Machine-learning estimates, not calculations

monoclinic HfO2 in P21/c, Fe on Hf's site next to Mg on Hf's site by ML-predicted HSE06 => pairing energy ((Fe_Hf-Mg_Hf) (q = -4) from Fe_Hf (q = -2) + Mg_Hf (q = -2), energy released on pairing) -0.73 eV